Estimates for ideal, clean interfaces

R3̄m RbErO₂(0001) on top of P6₃mc InN(0001)A by surrogate r2SCAN+rVV10 => work of separation 0.62 J/m2
Fm3̄m Th(110) on top of I4̄2d ZnSnSb₂(110) by surrogate r2SCAN+rVV10 (remark: this method failed a lab check: work of separation) => work of separation 2.32 J/m2
F4̄3m AlAs(110) on top of P4̄m2 CdZnTe₂(100) [zincblende (110)] by surrogate r2SCAN+rVV10 => work of separation 0.41 J/m2
P6₃/mmc Dy(101̄0) on top of Fm3̄m SrO(100) by surrogate r2SCAN+rVV10 (remark: this method failed a lab check: work of separation) => work of separation 1.23 J/m2
Sb(0001)–ZrC(110) (rock salt type) interface by surrogate r2SCAN+rVV10 (remark: this method has passed no lab check, and failed one on pairs that react) => work of separation 1.81 J/m2
Pm-3m NiAl(110) on I4/m Nb5Se4(110) by surrogate r2SCAN+rVV10 => work of separation 1.52 J/m2
R3̄m SrZrN₂(101̄4) on top of Fd3̄m ZnAl₂S₄(110) by surrogate r2SCAN+rVV10 => work of separation 0.91 J/m2
Fm3̄m TiN(100) on top of Fm3̄m Xe(110) by surrogate r2SCAN+rVV10 (remark: this method failed a lab check: work of separation) => work of separation 0.22 J/m2
W(110)–Mo₂N(101) (anti-anatase type) interface by surrogate r2SCAN+rVV10 (remark: this method has passed no lab check, and failed one on pairs that react) => work of separation 4.75 J/m2
Pm3̄m YZn(100) on top of Fm3̄m Rh(110) by surrogate r2SCAN+rVV10 => work of separation 4.95 J/m2
Pm3̄n Nb₃Au(100) on top of P6₃/mmc AuSn(0001) by surrogate r2SCAN+rVV10 => work of separation 3.36 J/m2
I4/mcm Nb₅Si₃(110) on top of P6₃/mmc Hf(101̄1) by surrogate r2SCAN+rVV10 => work of separation 4.04 J/m2
P3̄m1 Ba₃MgNb₂O₉(101̄2) on top of P4̄m2 InGaP₂(100) [zincblende (110)] by surrogate r2SCAN+rVV10 => work of separation 0.84 J/m2
C2/m Ni₃Sn₄(100) on top of Fm3̄m AgCl(100) by surrogate r2SCAN+rVV10 (remark: this method failed a lab check: work of separation) => work of separation 1.55 J/m2
Pm3̄m PrMg(100) on top of Pm3̄m Cu₃Au(110) by surrogate r2SCAN+rVV10 => work of separation 2.68 J/m2
P3₂21 CaIr₂P₂(0001) on top of Pnma SrIn₂O₄(100) by surrogate r2SCAN+rVV10 => work of separation 2.27 J/m2